Within ML-r2SCAN+rVV10, BaTe (100) on top of CuAlS₂ (101) is found to have an interface dipole potential step ΔV of -1.42 eV.
Within ML-r2SCAN+rVV10, Ti₃AlN (100) on top of ZnSe (100), fit 2 is found to have an interface dipole potential step ΔV of -1.28 eV.
HfS₂ (0001) on top of Ba₄Sb₂O (001) was studied in ML-r2SCAN+rVV10, where its interface dipole potential step ΔV equals 1.72 eV.
Pm-3m YAg(110) on Cmcm InBr(010), fit 2 was studied in ML-r2SCAN+rVV10, where its interface dipole potential step ΔV equals -0.19 eV.
Fm-3m Pd(111) on F-43m AlP(110) was studied in ML-r2SCAN+rVV10, where its interface dipole potential step ΔV equals 0.53 eV.
Within ML-r2SCAN+rVV10, Ba₃P₄ (010) on top of hexagonal MoS₂ (0001) is found to have an interface dipole potential step ΔV of -1.52 eV.
Within ML-r2SCAN+rVV10, BaZnOS (010) on top of ThOS (001) is found to have an interface dipole potential step ΔV of -0.54 eV.
Within ML-r2SCAN+rVV10, cubic LaAlO₃ (110) on top of AgCuS (110), fit 2 is found to have an interface dipole potential step ΔV of -0.60 eV.